Estimates, from a fitted model

-- ML-estimated fundamental gap of Te$_{6}$Cl$_{0.5}$Br$_{1.5}$O$_{11}$ is 3.30 electron volts
The reference value for the ML-estimated Poisson's ratio ν of SrPr2Ga2O7 is 0.30.